At the ML-r2SCAN level, O16PbSn2SrTi4 in Pc, #7 shows an elastic stiffness C13 of 93 GPa.
At the ML-r2SCAN level, Al3AuLa8Se4 in I4/mmm, #139 shows an elastic stiffness C13 of 37 GPa.
At the ML-r2SCAN+rVV10 level, Bi9Gd8Sc3Y3 in Imm2, #44 shows an elastic stiffness C13 of 32 GPa.
According to ML-r2SCAN, HfO6Sc4Zr3 in C2/m, #12 has an elastic stiffness C13 of 106 GPa.
At the ML-r2SCAN level, Mn3RuV8 in P3m1, #156 shows an elastic stiffness C13 of 94 GPa.
At the ML-r2SCAN level, Cu4La5Zn in P4/mmm, #123 shows an elastic stiffness C13 of 41 GPa.
According to ML-r2SCAN+U, Ca3Ni2O27Sr3V7 in Cm, #8 has an elastic stiffness C13 of 56 GPa.
At the ML-r2SCAN level, CrLaSe2Ta in Pnma, #62 shows an elastic stiffness C13 of 54 GPa.
At the ML-r2SCAN level, Ca3Cd in P4_2/n, #86 shows an elastic stiffness C13 of 19 GPa.
At the ML-r2SCAN+rVV10 level, GeH2C7NO4 in C2/c, #15 shows an elastic stiffness C13 of 13 GPa.
At the ML-r2SCAN+rVV10 level, AgInS3Zr in P2_1/m, #11 shows an elastic stiffness C13 of 26 GPa.
According to ML-r2SCAN, NiSi2Sm in Cmcm, #63 has an elastic stiffness C13 of 83 GPa.
At the ML-r2SCAN level, Mg2Pd5Si3 in R-3m shows an elastic stiffness C13 of 98 GPa.
At the ML-r2SCAN level, Ti2V in P6_3/mmc, #194 shows an elastic stiffness C13 of 79 GPa.
At the ML-r2SCAN level, Ca2YP in P21/m shows an elastic stiffness C13 of 18 GPa.
According to ML-r2SCAN, MgHf2N3 in Immm has an elastic stiffness C13 of 126 GPa.